Crystal, Space group, System, Theory, E_vac − E_VBM [eV]
calcium metatantalate (10-10) surface, "P-31m, No. 162", from the bulk band edges, ML-HSE06, 8.20
Ba4MnTi2O10 (100) surface, "Cmce, No. 64", from the bulk band edges, ML-HSE06, 6.42
TlAsO4, I41/a, "(110) surface, from the bulk band edges", ML-r2SCAN, 8.39
Sr2HfGeO6 (110) surface, "P4/mmm, No. 123", from the bulk band edges, ML-r²SCAN+U, 6.64
Rb3BP2 (100) surface, "C2/c, No. 15", from the bulk band edges, ML-HSE06, 2.80
SrAu2O4 (001) surface, "I41/a, No. 88", from the bulk band edges, ML-r2SCAN, 6.13
Ba6Te2Se3S (512) surface, "C2/m, No. 12", from the bulk band edges, ML-HSE06, 4.75
SrZnCr(PO4)2, P-1, "(01-1) surface, from the bulk band edges", ML-HSE06, 5.55
AlH3, P63/mmc, "(10-10) surface, from the bulk band edges", ML-r2SCAN, 6.47
SrNbF7, P21/m, "(10-1) surface, from the bulk band edges", ML-HSE06, 11.09
LaAgTiO4 (101) surface, "P4/nmm, No. 129", from the bulk band edges, ML-r2SCAN, 5.49
Sr3Zr2O7 (115) surface, "P2/m, No. 10", from the bulk band edges, ML-HSE06, 5.98
Bi4In2S9 (01-12) surface, "P-3c1, No. 165", from the bulk band edges, ML-r²SCAN+rVV10, 5.29
CaSi2O6 (10-11) surface, "P-31m, No. 162", from the bulk band edges, ML-r2SCAN, 7.59
BeN2O6, C2221, "(110) surface, from the bulk band edges", ML-r2SCAN, 8.66
Mo2O5F2 (111) surface, "Cm, No. 8", from the bulk band edges, ML-HSE06, 9.70
Fr2LiF3 (021) surface, "C2/m, No. 12", from the bulk band edges, ML-r2SCAN, 5.77
Ta2Pd3S8 (010) surface, "Pbam, No. 55", from the bulk band edges, ML-HSE06, 6.18
BaAs4O9 (001) surface, "P4/n, No. 85", from the bulk band edges, ML-r²SCAN+U, 6.42
calcium chlorofluoride (113) surface, "P4/nmm, No. 129", from the bulk band edges, ML-r2SCAN, 7.49
SnBaO2, Pna21, "(110) surface, from the bulk band edges", ML-HSE06, 3.91
SrPt2S3, P41212, "(100) surface, from the bulk band edges", ML-HSE06, 5.05
Ba2ZnSeO6 (10-11) surface, "R-3m, No. 166", from the bulk band edges, ML-HSE06, 5.75
Ga2Mo4O9 (10-11) surface, "P-3, No. 147", from the bulk band edges, ML-HSE06, 5.54
GeSi2O6 (011) surface, "Pbcm, No. 57", from the bulk band edges, ML-HSE06, 9.81
Sr2VO4F (102) surface, "Pna21, No. 33", from the bulk band edges, ML-HSE06, 7.21
Mn5Zn3Se2O6 (102) surface, "P4mm, No. 99", from the bulk band edges, ML-r²SCAN+U, 4.68
Sc2CrRuO6 (221) surface, "P-43m, No. 215", from the bulk band edges, ML-HSE06, 5.33
KNaCuAsO4 (100) surface, "I-4, No. 82", from the bulk band edges, ML-r2SCAN, 4.06
NiCuSi2O6 (001) surface, "C2/c, No. 15", from the bulk band edges, ML-r²SCAN+U, 6.83
C30H22N6, P-1, "(101) surface, from the bulk band edges", ML-HSE06, 5.83
In2GeTe4, I-4, "(100) surface, from the bulk band edges", ML-r²SCAN+rVV10, 4.99